Calculated results with some random noise added

m-HfO2, complex of a Sn-for-Hf substitution and a Sn-for-Hf substitution by approximate HSE06 => E(0/+) - E_VBM -0.11 eV